These calculated values have been blurred a little, so none is exact

Formula & Case & Method & Remark & Result \\
\hline
silicon & Bi at a Si site paired with a N atom at an interstitial site & approximate HSE06 & - & +2/+1 level below the conduction band minimum 0.64 eV \\
α-Al2O3 & C on O's site & approximate HSE06 & C_O(+6) may not be converged; C_O(+4) may not be converged & charge transition level (+6/+4) below the conduction band minimum 7.37 eV \\
wurtzite GaN & S at a site normally held by N and an extra N atom between lattice sites side by side & approximate HSE06 & S_N–N_i(+4) has rearranged away from the named sites; S_N–N_i(+4) may not be converged; the host may rearrange around S_N–N_i(+2) & +4/+2 thermodynamic level below the CBM 2.82 eV \\